# Predictions of a model fitted to DFT (not simulated directly)

Compound; Symmetry; Case; Theory; Remark; Defect formation energy at mid-gap [eV]
hexagonal MoS2; P63/mmc; zirconium incorporated on the molybdenum sublattice, at the chemical potential limit most favorable to the defect; ML-r²SCAN+rVV10 with HSE06 band edges; further charges may be stable; 1.7